Estimates for ideal, clean interfaces

ThNi2(0001) (P6/mmm)/LaRu2(111) (Fd-3m) | ML-predicted r2SCAN+rVV10 | work of separation 3.26 J/m²
Pt(100) (Fm-3m)/Sr3P2O8(0001) (R-3m) | ML-predicted r2SCAN+rVV10 (remark: this method failed a lab check: work of separation) | work of separation 0.65 J/m²
Pnma Cr3C2(001) on Pm-3m HoHg(110) | ML-predicted r2SCAN+rVV10 | work of separation 3.21 J/m²
Ta(110) (Im-3m)/YPt3(100) (Pm-3m) | ML-predicted r2SCAN+rVV10 | work of separation 5.51 J/m²
NbIr(110) (P4/mmm)/RbN3(001) (I4/mcm) | ML-predicted r2SCAN+rVV10 (remark: this method failed a lab check: work of separation) | work of separation 1.39 J/m²
ZrW2(110) (Fd-3m)/Pd4Se(100) (P-421c) | ML-predicted r2SCAN+rVV10 | work of separation 5.25 J/m²
Ni3Si(100) (Pm-3m)/SiO2(001) (P43212) | ML-predicted r2SCAN+rVV10 (remark: this method failed a lab check: work of separation) | work of separation 2.44 J/m²
Ag(111) (Fm-3m)/Sr2SnS4(010) (Ama2) | ML-predicted r2SCAN+rVV10 (remark: this method failed a lab check: work of separation) | work of separation 0.61 J/m²
Cu2ZnSiS4(010) (Pmn21)/BaSiF6(11-20) (R-3m) | ML-predicted r2SCAN+rVV10 | work of separation 0.26 J/m²
Co2B(101) (I4/mcm)/PdCoO2(0001) (R-3m) | ML-predicted r2SCAN+rVV10 | work of separation 4.81 J/m²
Ir3Si4(100) (Pnma)/Y4C5(100) (Pbam) | ML-predicted r2SCAN+rVV10 | work of separation 2.47 J/m²
Ca(001) deposited on BaO-ended cubic perovskite-type BaTiO3(001) | ML-predicted r2SCAN+rVV10 (remark: this method failed a lab check: a work of adhesion's change between two substrates) | work of separation 0.56 J/m²
Pd3Te2(010) (Cmcm)/Ac2O3(01-11) (P-3m1) | ML-predicted r2SCAN+rVV10 (remark: this method failed a lab check: work of separation) | work of separation 1.3 J/m²
PrCd(110) (Pm-3m)/Pd2Si(11-21) (P-62m) | ML-predicted r2SCAN+rVV10 | work of separation 2.59 J/m²
Fm-3m ScS(100) on P63/mcm Ta5N6(0001) | ML-predicted r2SCAN+rVV10 | work of separation 1.39 J/m²
P63/mmc Ru(0001) on Fm-3m KCl(100) | ML-predicted r2SCAN+rVV10 (remark: this method failed a lab check: work of separation) | work of separation 0.46 J/m²
SrSn(111) (Cmcm)/Ti5Al2C3(0001) (R-3m) | ML-predicted r2SCAN+rVV10 | work of separation 2.26 J/m²
SrNbO3(010) (Pnma)/K2MgH4(001) (I4/mmm) | ML-predicted r2SCAN+rVV10 (remark: this method failed a lab check: work of separation) | work of separation 1.79 J/m²
ZnS(100) (F-43m)/K2S3(010) (Cmc21) | ML-predicted r2SCAN+rVV10 | work of separation 0.79 J/m²
NbC(100) (Fm-3m)/BaHCl(001) (P4/nmm) | ML-predicted r2SCAN+rVV10 (remark: this method failed a lab check: work of separation) | work of separation 0.51 J/m²
Cu2SnTe3(010) (Imm2)/Ag2SeO4(011) (Fddd) | ML-predicted r2SCAN+rVV10 (remark: this method failed a lab check: work of separation) | work of separation 0.69 J/m²
Hf3AlN(010) (Cmcm)/Co2MnGe(110) (Fm-3m) | ML-predicted r2SCAN+rVV10 | work of separation 4.17 J/m²
ScF3(110) (Pm-3m)/RbMnF3(100) (Pm-3m) | ML-predicted r2SCAN+rVV10 | work of separation 0.88 J/m²
PaAs2(001) (P4/nmm)/Pt(100) (Fm-3m) | ML-predicted r2SCAN+rVV10 | work of separation 3.66 J/m²
ZnSnF6(01-12) (R-3)/AlGaN2(100) (Pmc21) [wurtzite (11-20)] | ML-predicted r2SCAN+rVV10 | work of separation 2.48 J/m²
Sr(10-11) (P63/mmc)/Hf3Te2(001) (I4/mmm) | ML-predicted r2SCAN+rVV10 | work of separation 1.04 J/m²
ErMg(100) (Pm-3m)/HfSe3(101) (P21/m) | ML-predicted r2SCAN+rVV10 (remark: this method failed a lab check: work of separation) | work of separation 3.59 J/m²
PbCl2(100) (Pnma)/HfO2(111) (Fm-3m) | ML-predicted r2SCAN+rVV10 | work of separation 0.38 J/m²
Ni(111) (Fm-3m)/LuRh2(100) (Fd-3m) | ML-predicted r2SCAN+rVV10 | work of separation 3.53 J/m²
CoSi(110) (P213)/LiRhO2(10-14) (R-3m) | ML-predicted r2SCAN+rVV10 (remark: this method failed a lab check: work of separation) | work of separation 2.26 J/m²
Cmcm NaAlF4(010) on R-3c NdAlO3(10-14) | ML-predicted r2SCAN+rVV10 | work of separation 0.81 J/m²
LuPd(111) (Pm-3m)/FeB(110) (Pnma) | ML-predicted r2SCAN+rVV10 | work of separation 3.2 J/m²